Surrogate-model predictions

| Crystal | Method | Remark | Result |
|---|---|---|---|
| Fm-3m Cu(100) on P63/mmc C(0001) | ML-estimated r2SCAN+rVV10 | - | interface separation energy 0.4 J m⁻² |
| NaCl-type LaBi (100)/fcc Pt (111) interface | ML-estimated r2SCAN+rVV10 | - | interface separation energy 2.7 J m⁻² |
| cubic GaSb (100)/rock-salt MgO (100) interface | ML-estimated r2SCAN+rVV10 | - | interface separation energy 0.6 J m⁻² |
| Pm-3m SrMg(100) on P63/mmc MnTe(10-10) | ML-estimated r2SCAN+rVV10 | this method failed a lab check: work of separation | interface separation energy 1.4 J m⁻² |
| cubic FeNi$_{3}$ (111)/monoclinic Nb$_{2}$O$_{5}$ (100) interface | ML-estimated r2SCAN+rVV10 | this method failed a lab check: work of separation | interface separation energy 1.4 J m⁻² |
| P42/mmc PtS(101) on R-3c Al2O3(01-12) | ML-estimated r2SCAN+rVV10 | - | interface separation energy 0.8 J m⁻² |
| cubic GeTe (100)/tetragonal Ba$_{3}$TiS$_{5}$ (001) interface | ML-estimated r2SCAN+rVV10 | - | interface separation energy 0.7 J m⁻² |
| LiF (001)–V (110) interface | ML-estimated r2SCAN+rVV10 | this method failed a lab check: a work of adhesion's change between two substrates | work of interfacial separation per unit area 0.3 J m⁻² |
| C2/m Al2O3(100) on P4/nmm ThOTe(001) | ML-estimated r2SCAN+rVV10 | - | interface separation energy 0.3 J m⁻² |
| P63/mmc Ti(0001) on Pnma Sn2S3(101) | ML-estimated r2SCAN+rVV10 | this method failed a lab check: work of separation | interface separation energy 2.5 J m⁻² |
| SiO$_{2}$ (001) (P4$_{1}$2$_{1}$2)/cubic SrSe (100) interface | ML-estimated r2SCAN+rVV10 | - | interface separation energy 1.1 J m⁻² |
| CsCl-type YbPd (111)/tetragonal NbPd$_{3}$ (112) interface | ML-estimated r2SCAN+rVV10 | - | interface separation energy 3.1 J m⁻² |